Estimates from a network trained on simulations.

With ML-hybrid DFT (HSE06), we obtain for ZrSn2O6 (space group Pnn2) a predicted band gap of 3.83 eV. Calculations on rhombohedral CaSnF6(11-20) deposited on cubic ZrO2(111), lattice match 2 with ML-r²SCAN+rVV10 (remark: this method failed a lab check) yield a work of separation of 0.87 J/m².